Approximate values from a learned model for materials that may not exist:

With ML-r²SCAN, we obtain for Mg4NiCu2 (R-3m) a formation energy with SOC of -0.07 eV atom⁻¹.